| Compound | Space group | Theory | Static k value |
|---|---|---|---|
| orthorhombic As2K2Pd | Cmcm | ML-r2SCAN and r2SCAN+rVV10 | 11.5 |
| rhombohedral In3O6Sc | R-3 | ML-r2SCAN+U, with HSE06's ε∞ | 11.6 |
| hexagonal C2FInO6Pb2 | P63/mmc | ML-r2SCAN and r2SCAN+rVV10 | 35.6 |
| Ca3MoO6 | P21/c | ML-r2SCAN+U | 29.0 |
| trigonal AlBiCl6 | P-3c1 | ML-r2SCAN and r2SCAN+rVV10 | 7.6 |
| Li2GeIrO6 | P21 | ML-r2SCAN | 21.9 |
| SrYCuSe2S | Cmcm | ML-r2SCAN and r2SCAN+rVV10 | 14.1 |
| trigonal rubidium niobate | P-3m1 | ML-r2SCAN | 22.5 |
| monoclinic LaO4P2 | C2/c | ML-r2SCAN and HSE06 | 10.0 |
| monoclinic O7P2PbTi | P21/c | ML-r2SCAN+U and PBEsol+U | 18.1 |
| tetragonal FK5Se2 | I4/mcm | ML-r2SCAN and r2SCAN+rVV10 | 8.0 |
| CsIrTeO6 | Imma | ML-r2SCANh | 16.1 |
| trigonal BaMn2P2 | P-3m1 | ML-r2SCAN and PBEsol+U | 17.9 |
| tetragonal AgF5H4 | I41/a | ML-r2SCAN | 6.19 |
| orthorhombic tristrontium tungstate | Cmc21 | ML-r2SCAN | 11.3 |
| monoclinic CdF6MgSr | P2/c | ML-r2SCAN | 7.3 |
| B3 aluminum antimonide | - | ML-r2SCAN and r2SCAN+rVV10 | 11.5 |
| Sr19O18(O2) | P4/nnc | ML-r2SCAN | 20.9 |
| monoclinic BrCa4F7 | P2/m | ML-r2SCAN | 8.7 |
| Rb3CoO2 | Pnma | ML-r2SCAN and HSE06 | 8.8 |
| In7SiSb2AsS9 | P-1 | ML-r2SCAN+rVV10 and HSE06 | 22.4 |
| monoclinic CuGa3O6 | Pc | ML-r2SCANh | 15.6 |
| orthorhombic CuNaO4V | Imma | ML-r2SCAN and HSE06 | 9.8 |
| monoclinic CaLaMgO6Ta | Pc | ML-r2SCANh | 23.1 |
| orthorhombic GeSe6Si2 | Cmce | ML-r2SCAN and r2SCAN+rVV10 | 7.8 |
| monoclinic CaO5Sc2Sr | P21 | ML-r2SCAN | 22.7 |
| monoclinic AlBi3Mo2O12 | P21 | ML-r2SCAN+U and HSE06 | 21.9 |
| rhombohedral MgPSi | R3m | ML-r2SCAN | 13.3 |
| orthorhombic Ca2Gd2O5 | Pbcn | ML-r2SCAN and r2SCAN+rVV10 | 16.9 |
| Na2ZnSi2O6 | I212121 | ML-r2SCAN and HSE06 | 5.95 |
| tetragonal Ag4BeMgSe8Si2 | P-4 | ML-r2SCAN and r2SCAN+rVV10 | 8.9 |
| tetragonal InLaSe2TeZn | I4cm | ML-r2SCAN and r2SCAN+rVV10 | 29.0 |